Predictions of a model fitted to DFT for possibly hypothetical materials (not first-principles results)

amorphous S18Si7Te75
functional: ML-r2SCAN+D3
remark: a learned potential made the glass
estimated gap without tail states: 1.0 eV

amorphous Y51Si49 oxide
functional: ML-HSE06
remark: a learned potential made the glass
estimated gap with tail states: 5.7 eV

amorphous As10Ge10Sb6Te27Se47
functional: ML-HSE06
remark: a learned potential made the glass
estimated gap without tail states: 1.8 eV

amorphous Si71Al23Sc6 oxynitride with 32% N
functional: ML-HSE06
remark: a learned potential made the glass
estimated gap with tail states: 4.3 eV

Si-La-Y-O-N glass (cation ratio Si:La:Y = 71:19:10, N/(N+O) = 0.32)
functional: ML-HSE06
remark: a learned potential made the glass
estimated gap with tail states: 4.5 eV

As–Te–Se glass (27 at.% As, 54 at.% Te and 19 at.% Se)
functional: ML-HSE06
remark: a learned potential made the glass
estimated gap without tail states: 1.4 eV

Si-Ta-Al-O-N glass (cation ratio Si:Ta:Al = 61:35:4, N/(N+O) = 0.31)
functional: ML-HSE06
remark: a learned potential made the glass
estimated gap with tail states: 3.4 eV

Mg-Si-Sr-O-N glass (cation ratio Mg:Si:Sr = 55:42:3, N/(N+O) = 0.17)
functional: ML-HSE06
remark: a learned potential made the glass
estimated gap with tail states: 4.3 eV

Si-Ta-Al-O-N glass (cation ratio Si:Ta:Al = 71:22:7, N/(N+O) = 0.31)
functional: ML-HSE06
remark: a learned potential made the glass
estimated gap with tail states: 3.4 eV

Te-Ti-O-N glass (cation ratio Te:Ti = 57:43, N/(N+O) = 0.37)
functional: ML-HSE06
remark: a learned potential made the glass
estimated gap with tail states: 2.5 eV

AlScSiTaOx glass (Al:Sc:Si:Ta = 46:24:19:11)
functional: ML-r2SCAN
remark: a learned potential made the glass
estimated gap with tail states: 4.1 eV

GeTaOx glass (Ge:Ta = 61:39)
functional: ML-r2SCAN
remark: a learned potential made the glass
estimated gap with tail states: 3.9 eV